According to ML-r2SCAN+SOC, KMoSbO6 [Ima2] has a spin splitting of the valence band of 0.00 meV. At the ML-r2SCAN+SOC level, rhombohedral NaCeAgSe3 [R3m] shows a spin splitting of the valence band of 0.83 meV. At the ML-r2SCAN+SOC level, orthorhombic BaPdP2O7 [Pnma] shows a spin splitting of the valence band of 0.00 meV. According to ML-r2SCAN+SOC, triclinic C24H14F12N4O8Rh2 [P-1] has a spin splitting of the valence band of 0.00 meV. According to ML-r2SCAN+SOC, CsAuS [Pmma] has a spin splitting of the valence band of 0.00 meV. At the ML-r2SCAN+SOC level, orthorhombic NaAg2TaS4 [Ama2] shows a spin splitting of the valence band of 0.00 meV. According to ML-r2SCAN+SOC, tetragonal Ba4ScAgSe9 [I-4m2] has a spin splitting of the valence band of 1.56 meV. At the ML-r2SCAN+SOC level, rhombohedral SrCaSn2N4 [R-3m] shows a spin splitting of the valence band of 0.00 meV. At the ML-r2SCAN+SOC level, Cs4HgSb2 [R-3m] shows a spin splitting of the valence band of 0.00 meV. At the ML-r2SCAN+SOC level, monoclinic CaYBS4 [C2/m] shows a spin splitting of the valence band of 0.00 meV. At the ML-r2SCAN+SOC level, triclinic ScAsSe2S2 [P-1] shows a spin splitting of the valence band of 0.00 meV. According to ML-r2SCAN+SOC, triclinic B16H15NO3 [P-1] has a spin splitting of the valence band of 0.00 meV. At the ML-r2SCAN+SOC level, tetragonal La2Te3 [I41md] shows a spin splitting of the valence band of 0.11 meV. At the ML-r2SCAN+SOC level, Cd6Si4SnP4Se2O32 [C2/m] shows a spin splitting of the valence band of 0.00 meV. According to ML-r2SCAN+SOC, monoclinic AuAsS2 [Cm] has a spin splitting of the valence band of 14.43 meV. According to ML-r2SCAN+SOC, monoclinic Ca2P3I [C2/c] has a spin splitting of the valence band of 0.00 meV.